Surrogate-model predictions

Ni2Si(100) on top of Ag2BaSnS4(001); ML-predicted r²SCAN+rVV10 (remark: this method failed a lab check: work of separation); work of separation: 1.78 J/m²
Hf3Te2(001) on top of PrMg2(111); ML-predicted r²SCAN+rVV10; work of separation: 1.12 J/m²
Pt2Ge3(100) on top of BeS(110); ML-predicted r²SCAN+rVV10 (remark: this method failed a lab check: work of separation); work of separation: 0.78 J/m²
SrIn2P2(0001) on top of SrF2(111); ML-predicted r²SCAN+rVV10; work of separation: 0.36 J/m²
Ti3B4(001) on top of AlAs(110); ML-predicted r²SCAN+rVV10 (remark: this method failed a lab check: work of separation); work of separation: 2.08 J/m²
NiGe(101) on top of Ca2Si(011); ML-predicted r²SCAN+rVV10 (remark: this method failed a lab check: work of separation); work of separation: 2.01 J/m²
TiSi2(001) [Cmcm] on top of body-centered cubic W(110); ML-predicted r²SCAN+rVV10; work of separation: 4.41 J/m²
Pd(100) on top of Pd7Se4(010); ML-predicted r²SCAN+rVV10; work of separation: 2.57 J/m²
Ni2Si(001) on top of ScNiBi(110); ML-predicted r²SCAN+rVV10 (remark: this method failed a lab check: work of separation); work of separation: 2.71 J/m²
La10Si8O3(10-10) on top of CdSnAs2(110); ML-predicted r²SCAN+rVV10 (remark: this method failed a lab check: work of separation); work of separation: 1.39 J/m²
NiMnSb(110) on top of ScGe(010); ML-predicted r²SCAN+rVV10; work of separation: 2.09 J/m²
Fm-3m VN(100) on P63/mmc Cr2AlC(0001); ML-predicted r²SCAN+rVV10; work of separation: 3.33 J/m²
MgTe2(100) on top of NaF(100); ML-predicted r²SCAN+rVV10; work of separation: 0.2 J/m²
NiAl(110) on NbC(001) (rock salt structure); ML-predicted r²SCAN+rVV10 (remark: this method has passed no lab check, and failed one on pairs that react); work of separation: 2.19 J/m²
Nb2C(011) on top of TbVO4(110); ML-predicted r²SCAN+rVV10 (remark: this method failed a lab check: work of separation); work of separation: 2.01 J/m²
HfRu(110) on top of rhombohedral Ga2O3(10-11); ML-predicted r²SCAN+rVV10 (remark: this method failed a lab check: work of separation); work of separation: 3.27 J/m²
TaN(10-10) [P-62m] on top of LaCuO2(11-20); ML-predicted r²SCAN+rVV10 (remark: this method failed a lab check: work of separation); work of separation: 2.61 J/m²
P63/mmc Tl(0001) on P4/mmm BaNb4O6(001); ML-predicted r²SCAN+rVV10; work of separation: 0.85 J/m²
Nb3Se4(10-10) on top of Pd3B(110); ML-predicted r²SCAN+rVV10; work of separation: 1.73 J/m²
Ru(10-10) on top of PdP2O6(010); ML-predicted r²SCAN+rVV10 (remark: this method failed a lab check: work of separation); work of separation: 1.25 J/m²
Cu3Ge(001) on top of Ge2ON2(110); ML-predicted r²SCAN+rVV10 (remark: this method failed a lab check: work of separation); work of separation: 1.48 J/m²
PtP2(110) on top of CuAlS2(101); ML-predicted r²SCAN+rVV10; work of separation: 1.24 J/m²
Ce(111) coating on B-type pentoxide-type Nb2O5(110); ML-predicted r²SCAN+rVV10 (remark: this method failed a lab check: a work of adhesion's change between two substrates); work of separation: 2.66 J/m²
P63/mmc Zn(0001) on I-42m Ag2BaGeS4(001); ML-predicted r²SCAN+rVV10 (remark: this method failed a lab check: work of separation); work of separation: 0.57 J/m²